Machine-learning estimates, not calculations

| formula | space group | case | functional | result |
|---|---|---|---|---|
| InGaZnO4 | P2/m | Cd_Zn-La_Zn pair, an ordered alloy | ML-estimated HSE06 | energy released by the reaction Cd_Zn(0) + La_Zn(+1) → Cd_Zn–La_Zn(+1) 0.08 eV |
| cubic In2O3 | - | Ga substituting for In paired with substitutional Nb on the In sublattice | ML-predicted HSE06 | binding energy of the neutral pair 0.12 eV |
| Ge-I | - | single S atom replacing Ge as a nearest neighbour of interstitial O | ML-predicted HSE06 | energy lowering upon pairing, S_Ge(0) + O_i(0) → S_Ge–O_i(0) 0.62 eV |
| hexagonal La2O3 | P-3m1 | single Sr atom replacing La as a nearest neighbour of substitutional Ga on the La site | surrogate HSE06 | binding energy for Ga_La(0) + Sr_La(-1) → Ga_La–Sr_La(-1) 0.15 eV |